Values estimated by a neural network for materials that may not exist (not first-principles results):

Within ML-r2SCAN, the (11-1) face of Mn8Ni2Pt2N3 (C2/c) is found to have a surface energy per unit area of 1.70 J/m2. Within ML-HSE06, amorphous Si65Sc29Mg6 oxide (remark: a learned potential made the glass) is found to have an estimated band gap E_g including band-tail states of 5.61 eV. An isolated S solute atom in silver was studied in ML-r2SCAN, where its E_sol relative to the pure solute element equals 0.40 eV. Within ML-r2SCAN+rVV10, glassy Si0.5P0.25B0.25O2 (remark: a learned potential made the glass) is found to have a Young's modulus of 51.1 GPa. glassy SiAlOxNy (Si:Al = 80:20, O:N = 60:40) was studied in ML-r2SCAN+rVV10 (remark: a learned potential made the glass), where its Young's modulus equals 150 GPa. Within ML-HSE06, C17H17IN2 (P-1) is found to have an estimated energy gap of 3.53 eV. Sn2GeS4 (P2_1/m) was studied in ML-r2SCAN+rVV10, where its estimated energy gap equals 1.37 eV. The (010) face of LuS2 (P2_1/c) was studied in ML-r2SCAN+rVV10, where its surface energy per unit area equals 0.87 J/m2. A Li_{Sr} center in NZP-type SrZr4(PO4)6 was studied in ML-r2SCAN with HSE06 band edges (remark: further charges may be stable), where its (0/−) CTL above the VBM equals 1.45 eV. Within an ML model of the study of adsorption in HSE06+D4 (starting from r2SCAN's structures), the (010) face of CuPt3Se4 (P-1) is found to have an E_ads of OH (HSE06+D4) of 0.70 eV. glassy As0.16Te0.42Se0.42 was studied in ML-r2SCAN+rVV10 (remark: a learned potential made the glass), where its density equals 5.05 g/cm3. Within ML-HSE06+SOC, an Al0.875Ga0.125As0.625Sb0.375/AlSb0.75As0.25 heterostructure, strained to InP (001) (remark: this method failed a lab check) is found to have a CBM of the second layer relative to the first layer of 0.03 eV. CoSi(110) (FeSi type) covered by Nb(110) was studied in ML-r2SCAN+rVV10 (remark: this method failed a lab check), where its work of separation equals 4.10 J/m2. Pr2NiIrO6 (P21/c) was studied in ML-r2SCAN+U and HSE06, where its ε_s equals 17.0. Tl2Si3O7 (P-421m) was studied in ML-r2SCAN+rVV10, where its bulk modulus K equals 51.0 GPa. The (0001) face of Ca2H3Br (P-3m1) (from the bulk band edges) was studied in ML-HSE06, where its valence band maximum below the vacuum level equals 5.23 eV.